Estimates from a network trained on simulations for possibly hypothetical materials (not calculations).

Q: What does ML-r2SCAN give for BaIrNiP in P4/nmm?
A: The interband ε2 averaged over 800–2500 nm is 23.

Q: What does ML-r2SCAN give for a (132)-oriented NbV2PO10 surface in Pnma?
A: The direction-averaged surface stress (tensile positive) is 0.5 N/m.

Task: estimate the ML-r2SCAN + spin-orbit coupling result for Sr4PrAlZn30Te5S32 in R3.
Answer: VB spin-splitting coefficient α 0.089 eV Å

Q: What does ML-r2SCAN + spin-orbit coupling give for Cs2PtBr6 in Fm-3m?
A: The r²SCAN bandgap including SOC is 1.4 eV.